Values estimated by a neural network for possibly hypothetical materials (not simulated directly).

Q: What does ML-r2SCAN give for CaMgPd4 in F-43m?
A: The bulk modulus K is 112 GPa.

Task: estimate the ML-r2SCAN result for β-silver aluminate (remark: without LO-TO splitting).
Answer: highest optical phonon frequency at Γ 836 cm^-1

Task: estimate the ML-r2SCAN+U+rVV10 result for ScSbO2 in Pm.
Answer: enthalpy of formation -2.61 eV per atom

Task: estimate the ML-r2SCAN+rVV10 result for the (11-24) facet of PdNaTe in P63/mmc.
Answer: surface energy 0.55 J/m2

Task: estimate the ML-r2SCAN result for the (112) facet of S2Be in I4/mmm.
Answer: surface energy 0.16 J/m2

Q: What does ML-r2SCAN give for RhY in I41/amd?
A: The enthalpy of formation is -0.78 eV per atom.

Task: estimate the ML-r2SCAN+rVV10 result for Rh4Pt2Ca3 in C2/m.
Answer: estimated energy gap 0.00 eV

Q: What does ML-r2SCAN+rVV10 give for MoW2Se2S4 in P-6m2?
A: The electron band mass is 0.55 m_e.

Task: estimate the ML-RPBE result for the (10-12) facet of Pt13Th3P2 in P6/mmm.
Answer: E_ads(N) from RPBE -0.13 eV

Task: estimate the ML-r2SCAN result for PtBi6BeZr3 in P6/mmm.
Answer: direction-averaged coefficient of linear thermal expansion (CLTE) at room temperature 13.3 10⁻⁶/K

Q: What does ML-r2SCAN give for the (10-12) facet of Zn4VPd in P63mc?
A: The surface energy is 1.53 J/m2.

Q: What does ML-r2SCAN give for MnHfP in Cm?
A: The plasma energy is 1.94 eV.

Q: What does ML-r2SCAN give for the (11-20) facet of PaCrPbO6 in P312?
A: The ionisation energy is 5.93 eV.

Task: estimate the ML-r2SCAN+rVV10 with HSE06 band edges result for Na(110) on top of orthorhombic perovskite-type LaInO3(001).
Answer: barrier height Φ_Bn 0.92 eV

Q: What does ML-r2SCAN give for ordered Mg0.6Zn0.4O in C2/m?
A: The bulk modulus K is 176 GPa.

Task: estimate the ML-r2SCAN result for the (001) facet of Pb7PtPd7Sc3Nd14 in Pm.
Answer: NH3 adsorption energy (r2SCAN) -0.98 eV

Task: estimate the ML-r2SCAN+rVV10 with HSE06 band edges result for a Cu_i center in MoCuCsTe4 in I-4 (optimal growth conditions for forming the defect) (remark: further charges may be stable).
Answer: midgap formation energy 0.59 eV

Q: What does ML-HSE06 give for MoPt15Te16 in Fmm2?
A: The estimated energy gap is 0.00 eV.

Q: What does ML-r2SCAN give for Mo9Fe2Cr3V4 in I-4?
A: The plasma energy is 3.74 eV.

Q: What does ML-r2SCAN give for a V_Se⁰ center in silver aluminum selenide in I-42d (Se-rich chemical potentials)?
A: The defect formation energy is 2.93 eV.

Q: What does ML-HSE06 give for the (010) facet of Tc3BeBa4O11 in P-1 (from the bulk band edges)?
A: The ionisation energy is 3.55 eV.

Task: estimate the ML-r2SCAN+rVV10 result for P21212 Pd7Se4(010) on Pnma Sb2S3(100) (remark: this method failed a lab check).
Answer: ideal work of separation (W_sep) 0.94 J/m2

Q: What does ML-r2SCAN+rVV10 give for K2O(110)/AlSb(111)B, lattice match 3 (remark: this method failed a lab check)?
A: The ideal work of separation (W_sep) is 1.56 J/m2.

Task: estimate the ML-r2SCAN result for Mo3Se4S2 in P3m1.
Answer: lattice contribution to the thermal conductivity at room temperature (directional average, single isotope per element, r2SCAN + BTE) 45 W/(m·K)

Q: What does ML-HSE06 give for the (010) facet of zinc diphosphide in Pna21 (from the bulk band edges)?
A: The ionisation energy is 5.41 eV.

Q: What does ML-HSE06 with spin–orbit coupling give for the InAs/MgSe0.75Te0.25 heterojunction, coherently strained to (001)-oriented InP (remark: this method failed a lab check)?
A: The ΔE_c (second layer relative to the first layer) is 1.26 eV.

Q: What does ML-r2SCAN give for Sr2CuO5B in P63/m?
A: The enthalpy of formation is -2.42 eV per atom.

Q: What does ML-r2SCAN+U give for CoMnF5 in C2/c?
A: The effective mass of holes is 3.8 m_e.

Task: estimate the ML-r2SCAN+rVV10 result for the (131) facet of In2K2Se3 in C2/m.
Answer: ionisation energy 4.40 eV

Task: estimate the ML-r2SCAN result for AuZr2La4N4 in P63/mmc.
Answer: direction-averaged coefficient of linear thermal expansion (CLTE) at room temperature 9.1 10⁻⁶/K

Task: estimate the ML model of the study of adsorption in HSE06+D4 (starting from r2SCAN's structures) result for the (100) facet of HfHgTe3 in P21/m.
Answer: OH adsorption energy (HSE06+D4) 0.81 eV

Task: estimate the ML-r2SCAN with hybrid band edges result for amorphous Hf0.5Zr0.5O1.71N0.19 on InAs (remark: a learned potential made the glass; this method failed a lab check).
Answer: CBO (insulator relative to the semiconductor) 2.82 eV